Machine-learning estimates, not calculations

When CaMoO$_{4}$(001) [I4$_{1}$/a] on WO$_{3}$(001) [P4/nmm] is calculated with ML-r2SCAN+rVV10, the work of separation is 0.55 J/m².
We ran ML-r2SCAN+rVV10 on Pm-3n V3Ge(111) on Fd-3m Si(111) (remark: this method failed a lab check: work of separation) and found that its work of separation is 4.32 J/m².
We ran ML-r2SCAN+rVV10 on ScAs(100) [Fm$\bar{3}$m] on ZrTe$_{3}$(10$\bar{1}$) [P2$_{1}$/m] and found that its work of separation is 0.67 J/m².
When C2/m NbAs2(001) on P63/mmc Ti(10-10) is calculated with ML-r2SCAN+rVV10, the work of separation is 4.47 J/m².
We ran ML-r2SCAN+rVV10 on Cs$_{2}$O(0001) [R$\bar{3}$m] on KLaO$_{2}$(0001) [R$\bar{3}$m] and found that its work of separation is 0.14 J/m².
When V(110) [Im$\bar{3}$m] on LiPb(10$\bar{1}$1) [R$\bar{3}$m] is calculated with ML-r2SCAN+rVV10, the work of separation is 2.38 J/m².
We ran ML-r2SCAN+rVV10 on an Au(111)/YB$_{6}$(111) (calcium hexaboride type) stack (remark: this method has passed no lab check, and failed one on pairs that react) and found that its work of separation is 1.53 J/m².
When Sb$_{2}$Te(0001) [P$\bar{3}$m1] on SrMg$_{2}$N$_{2}$(0001) [P$\bar{3}$m1] is calculated with ML-r2SCAN+rVV10 (remark: this method failed a lab check: work of separation), the work of separation is 0.5 J/m².